Estimates for ideal, clean interfaces

Calculations on Y(0001) on a N-terminated Ti₃AlN(111) substrate with ML-estimated r2SCAN+rVV10 (remark: this method has passed no lab check, and failed one on pairs that react) yield a reversible work per unit area to separate the interface into two free surfaces of 3.11 J/m2.
With ML-estimated r2SCAN+rVV10, we obtain for a TaAs₂(201̄)/CuInO₂(011̄2) stack (remark: this method failed a lab check: work of separation) a work per unit area to separate the interface into two free surfaces of 1.14 J/m2.
With ML-estimated r2SCAN+rVV10, we obtain for F-43m NiMnSb(110) on R-3 ZnTiO3(10-14) (remark: this method failed a lab check: work of separation) a work per unit area to separate the interface into two free surfaces of 1.29 J/m2.
With ML-estimated r2SCAN+rVV10, we obtain for a NiAl(110)/BiCuS₂(100) stack (remark: this method failed a lab check: work of separation) a work per unit area to separate the interface into two free surfaces of 1.45 J/m2.
With ML-estimated r2SCAN+rVV10, we obtain for a ScAl₃(111)/CaGa₄O₇(110) stack (remark: this method failed a lab check: work of separation) a work per unit area to separate the interface into two free surfaces of 1.99 J/m2.
With ML-estimated r2SCAN+rVV10, we obtain for Pmmn TaNi3(100) on Pm-3m TmAu(111) a work per unit area to separate the interface into two free surfaces of 3.31 J/m2.
Calculations on a Mo₃B₂(110)/TmAu(110) stack with ML-estimated r2SCAN+rVV10 yield a work per unit area to separate the interface into two free surfaces of 3.58 J/m2.
With ML-estimated r2SCAN+rVV10, we obtain for a FePt(001)/CaGe₂O₅(100) stack (remark: this method failed a lab check: work of separation) a work per unit area to separate the interface into two free surfaces of 2.08 J/m2.
With ML-estimated r2SCAN+rVV10, we obtain for a Cu(111)/NiTiO₃(0001) stack (remark: this method failed a lab check: work of separation) a work per unit area to separate the interface into two free surfaces of 1.34 J/m2.
With ML-estimated r2SCAN+rVV10, we obtain for an OsSb₂(110)/BaF₂(110) stack a work per unit area to separate the interface into two free surfaces of 0.35 J/m2.
Calculations on a Pt(110)/Bi₁₂SiO₂₀(110) stack with ML-estimated r2SCAN+rVV10 (remark: this method failed a lab check: work of separation) yield a work per unit area to separate the interface into two free surfaces of 1.54 J/m2.
Calculations on a Cr₂AlC(0001)/Sr₄P₂O(001) stack with ML-estimated r2SCAN+rVV10 (remark: this method failed a lab check: work of separation) yield a work per unit area to separate the interface into two free surfaces of 1.62 J/m2.